Surrogate-model predictions for materials that may not exist:

ML-r²SCAN predicts that La2Y2Sc4VIn9 (R3) has a ħω_p of 2.14 eV.
ML-r²SCAN+U+rVV10 predicts that hexagonal RbVF3 (No. 194) (remark: without LO-TO splitting) has a highest optical phonon frequency at Γ of 507 cm⁻¹.